Neural-network predictions for known or invented materials (not first-principles results):

Within ML-r²SCAN, quasi-harmonic to first order, LaIrCuGe2 (I-4m2) is found to have a mean linear thermal expansion at 300 K by r2SCAN of 11.6 10⁻⁶/K.